Learned estimates of DFT results for known or invented materials:

ML-r2SCAN meta-GGA run on Pd7Ca2 (Cmcm) finished: lowest bulk plasmon energy = 8.1 eV
ML-r2SCAN meta-GGA run on Ir4La2Si3P (P-4m2) finished: incompressibility K = 180 GPa